## MoCu2Al6Li6O32 (#60), at T = 300 K
ML-r2SCAN+U results
monoisotopic lattice thermal conductivity: 4.8 W/m·K